# Values estimated by a neural network for possibly hypothetical materials (not first-principles results)

Calculations on Ca2AuZn2 (C2/m) with ML-DFT-r2SCAN yield an electronic density of states N(EF) with SO coupling of 0.59 per eV per atom.
Calculations on Ba2CeUS6 (P21/c) with ML-r2SCAN+rVV10 yield a vibrational free energy at 50 K of 28 meV atom⁻¹.
With ML-r2SCAN+rVV10, we obtain for Sr2CaPd3As4 (P-4m2) an imaginary part of the dielectric constant at a wavelength of 633 nm of 6.
With ML-r2SCAN+rVV10, we obtain for Ba3NbAs3O(010) surface (Pnma) an occupied surface-state energy referenced to the valence band top of 0.14 eV.
With ML-r2SCAN+rVV10 with HSE06 band edges, we obtain for Sn on the B site (Sn(B)) in GaBP2 (I-42d) (remark: further charges may be stable) a donor level (+/0) below Ec of 0.0 eV.
Calculations on EuMg2Bi2 (P-3m1) (absolute temperature 300 K) with ML-r2SCAN+rVV10 yield a lattice thermal conductivity along [001] of 5 W m⁻¹ K⁻¹.
Calculations on VCrGe2 (P4mm) with ML-DFT-r2SCAN yield a cohesive energy (E_coh) of 4.0 eV atom⁻¹.
Calculations on K2MoO4 (potassium molybdate) (Pm) with ML-r2SCAN+U shifted to the HSE06 gap yield a direct optical absorption onset E_onset at 1 μm⁻¹ of 6.1 eV.